Throughout this document, values are a machine-learned model's estimates of what the named functional would produce, not calculations or measurements. Some random noise has been added.

With ML-predicted HSE06, the defect-defect binding energy for Sb on the Te sublattice and one Pt atom in place of a host Cd atom on neighbouring sites in zinc-blende CdTe (remark: all defects neutral) is 1.60 eV.
The ML-predicted HSE06 functional places the binding energy (cost of moving the two defects far apart, all species neutral) for the nearest-neighbour pair of the C-on-O substitution and an interstitial Co atom in fluorite CeO2 at 3.8 eV.
For the neutral-pair binding energy (positive when the pair is more stable than its separate neutral parts) of a pair of adjacent defects in zinc-blende GaAs comprising P substituting for Ga and the F_As substitutional defect, ML-predicted HSE06 yields 1.6 eV.
The ML-predicted HSE06 neutral-pair binding energy (positive when the pair is more stable than its separate neutral parts) for the first-neighbour pair formed by the H_O substitutional defect and a single Nb interstitial in zircon, ZrSiO4 is 2.17 eV.
